ML-r2SCAN+rVV10 gives a two-layer FeBr2 slab (remark: this method failed a lab check) an interfacial work of separation of 0.214 J m-2.

ML-r2SCAN+rVV10 gives a two-layer NiVS4 slab (remark: this method failed a lab check) an interfacial work of separation of 0.377 J m-2.

ML-r2SCAN+rVV10 predicts that bilayer AuAgCl4 (remark: this method failed a lab check) has an interfacial work of separation of 0.233 J m-2.

ML-r2SCAN+rVV10 gives a two-layer AcBr2 slab (remark: this method failed a lab check) an interfacial work of separation of 0.206 J m-2.

ML-r2SCAN+rVV10 gives a two-layer TiOTe slab (remark: this method failed a lab check) an interfacial work of separation of 0.328 J m-2.

ML-r2SCAN+rVV10 gives a two-layer V2Te2O7F2 slab (remark: this method failed a lab check) an interfacial work of separation of 0.795 J m-2.

ML-r2SCAN+rVV10 predicts that bilayer ZrCrSe4 (remark: this method failed a lab check) has an interfacial work of separation of 0.355 J m-2.

ML-r2SCAN+rVV10 gives a two-layer WS2 slab (remark: this method failed a lab check) an interfacial work of separation of 0.344 J m-2.

ML-r2SCAN+rVV10 gives a two-layer Nb2Se3 slab (remark: this method failed a lab check) an interfacial work of separation of 0.373 J m-2.

ML-r2SCAN+rVV10 predicts that a two-layer HfTiSe4 slab (remark: this method failed a lab check) has an interfacial work of separation of 0.306 J m-2.

ML-r2SCAN+rVV10 gives bilayer WSe2 (remark: this method failed a lab check) an interfacial work of separation of 0.350 J m-2.

ML-r2SCAN+rVV10 gives a two-layer La2Te slab (remark: this method failed a lab check) an interfacial work of separation of 0.377 J m-2.

ML-r2SCAN+rVV10 predicts that a two-layer Nb2CuO4 slab (remark: this method failed a lab check) has an interfacial work of separation of 0.391 J m-2.

ML-r2SCAN+rVV10 predicts that a two-layer PdSeS slab (remark: this method failed a lab check) has an interfacial work of separation of 0.413 J m-2.

ML-r2SCAN+rVV10 gives a two-layer CrPS3 slab (remark: this method failed a lab check) an interfacial work of separation of 0.270 J m-2.

ML-r2SCAN+rVV10 gives a two-layer Zr2PTe2 slab (remark: this method failed a lab check) an interfacial work of separation of 0.361 J m-2.